Estimates, from a fitted model

# ML-estimated forbidden gap [electronvolts]; ML-estimated enthalpy of formation [eV per atom]; ML-estimated Vickers hardness H_V [GPa]; ML-estimated room-temperature thermal conductivity [W m⁻¹ K⁻¹]
HoTa4S8: 0.40 -1.4 5.8 2.67
CaNa2Cl4: 7.61 -2.4 0.438 2.09
Ti0.15Si0.85O2: 4.95 -3.1 10.8 4.62
Ga₂Se₀.₁₃O₂.₈₇ [F4̄3m]: 4.40 -2.2 12.7 6.6
AgAl₀.₅La₀.₅GeS₄: 2.73 -0.9 3.10 0.53
Zn₀.₈₂Ga₀.₀₅P₀.₁₈Se₀.₉₅: 2.13 -0.70 2.76 2.16
GaAs₀.₈₃P₀.₁₇: 1.63 -0.44 7.0 12.0
Mo₀.₂₆W₀.₇₄Se₀.₅O₁.₅ [P6̄m2]: 1.48 -1.7 9.9 15.5
WNa₃ClS₄: 3.14 -1.2 1.26 1.18
RbCr3Se5: 0.84 -0.9 3.13 1.76
SiAs₀.₉₅Sb₀.₀₅: 1.45 -0.17 2.14 13.5
silver zinc arsenide AgZnAs: 0.43 -0.13 1.84 1.57
K₁.₈Cs₀.₂Ga₃CuSe₆: 1.78 -1.0 2.08 0.83
Ce₃Mg₀.₅SiSe₅.₆S₁.₄: 2.12 -1.8 3.47 0.93
Ca3Mg3Co4Si5O20: 3.97 -2.8 8.7 3.25
Sm(AlS2)3: 2.73 -1.6 3.74 1.30